Machine-learning estimates, not calculations

According to ML-estimated HSE06 hybrid DFT, the Cd_{Hf}-N_{O} associate in monoclinic HfO2 [P21/c] has a binding energy E_b for (Cd_{Hf}–N_{O})^3- from Cd_{Hf}^2- + N_{O}^- (> 0 is attractive) of -0.54 eV.